Neural-network predictions for known or invented materials (not simulated directly):

We ran ML-r²SCAN on Mg3IrPd2Sn3 (P-62m) and found that its intensity reflection coefficient at 550 nm is 54 %.
When MgZn₁₀Cu₂Ni₇ (P3m1) is calculated with ML-r²SCAN, the intensity reflection coefficient at 550 nm is 53 %.
We ran ML-r²SCAN on Ru₂PdGa₄ (I4/mmm) and found that its intensity reflection coefficient at 550 nm is 51 %.
When Y3Al4VCu2Mo4 (R-3m) is calculated with ML-r²SCAN, the intensity reflection coefficient at 550 nm is 58 %.
We ran ML-r²SCAN on Nb₅Pt (Cm) and found that its intensity reflection coefficient at 550 nm is 65 %.
When Y₂In₂HgPt (Pmm2) is calculated with ML-r²SCAN, the intensity reflection coefficient at 550 nm is 53 %.
When In₅CoSb₂ (Pbam) is calculated with ML-r2SCAN+rVV10, the intensity reflection coefficient at 550 nm is 66 %.
We ran ML-r²SCAN on Cr₂Ru₃Ir₃ (Pm) and found that its intensity reflection coefficient at 550 nm is 66 %.